Predictions of a model fitted to DFT for known or invented materials (not first-principles results).

Within ML-r2SCAN, SnInMg4C2 (#187) is found to have a plasma frequency of 5.5 eV. the Os(0001)/single-layer BiOI contact was studied in ML-r²SCAN+rVV10, where its unrelaxed work of adhesion equals 0.7 J/m2.